formula	symmetry	case	functional	surface energy [J/m²]
monoclinic Ag2HgSnTe3S(11-2)	Cm	-	ML-r2SCAN+rVV10	0.38
monoclinic YNb(PO4)2(SO4)	Cc	(010) face	ML-r2SCAN+rVV10	1.04